Surrogate-model predictions

| compound | system | functional | pair binding energy at total charge -2 [eV] |
|---|---|---|---|
| zinc-blende ZnSe | Li on Zn's site next to P on Zn's site | ML-HSE06 | -0.19 |